At the ML-r²SCAN level, Sc3Ti4WN8 (11-23) [R-3m] shows a workfunction of 2.77 eV.
According to ML-r²SCAN, MoB on BeTe(110) has an interfacial energy σ of 2.05 J m⁻².